ML estimates (not first-principles results).

ML-r2SCAN+rVV10 gives TlYCl4 in C2/c, #15 an effective mass of electrons of 1.65 m_0. ML-r2SCAN+rVV10 gives the (11-20) face of KMoO3 in P6_3/mmc, #194 an electron work function of 4.03 eV. ML-r2SCAN meta-GGA predicts that BiAlO3 in Cm, #8 (at 300 K) has a lattice thermal conductivity without isotope scattering of 5.0 W/(m·K). ML-r2SCAN meta-GGA predicts that the (012) face of AlVZr4 in Pmma, #51 has a surface energy γ of 1.86 J/m^2. ML-r2SCAN with HSE06 band edges gives a rhenium diboride/germanium (001) Schottky junction (remark: this method failed a lab check) an n-type Schottky barrier of 0.56 eV. ML-r2SCAN+rVV10 predicts that CaGdHg2 in Fm-3m has a free-carrier plasma frequency of 4.75 eV. ML-r2SCAN meta-GGA gives Th8AuAs2 in C2/m, #12 a formation energy per atom of -0.58 eV per atom. ML-r2SCAN meta-GGA gives a largely disordered Pb3Ti gate on a-HfSiO4 (remark: a learned potential made the glass) a work of separation W_sep without relaxation of 0.56 J/m^2. ML-r2SCAN+rVV10 gives a tetragonal BaHfN2 (001)/hexagonal molybdenum diselenide (0001) stack (remark: this method failed a lab check) a W_sep of 0.53 J/m^2. ML-r2SCAN with HSE06 band edges predicts that a tantalum digermanide/cadmium telluride (110) Schottky junction (remark: this method failed a lab check) has an n-type Schottky barrier of 0.22 eV. ML-HSE06 hybrid DFT gives ZnSnF4 in C2 a predicted bandgap energy of 4.62 eV. ML-r2SCAN meta-GGA gives a neutral Cu vacancy in CuPtSe4 in P2/m (Cu-rich) a formation energy E_f of 1.17 eV. ML-HSE06 hybrid DFT gives a vacant La site in LaInO3 in R-3c, #167 (remark: further charges may be stable) an acceptor level (-/0) above Ev of 0.87 eV. an ML model of a dielectric-dependent hybrid with spin–orbit coupling gives the barium stannate/Ba0.5Ca0.5Hf0.25Sn0.75O3 interface, strained to SrZr0.5Ti0.5O3 (001) (remark: this method failed a lab check) an Ec(Ba0.5Ca0.5Hf0.25Sn0.75O3) - Ec(BaSnO3) of 1.72 eV. ML-r2SCAN meta-GGA gives MnRh3Zn2 in Cmmm, #65 a bulk modulus B of 191 GPa. ML-r2SCAN with hybrid band edges predicts that a-La0.9Ho0.1O1.5 on top of InAlAs2 (remark: a learned potential made the glass; this method failed a lab check; 4f levels left out) has an Ec(La0.9Ho0.1O1.5) - Ec(InAlAs2) of 1.81 eV.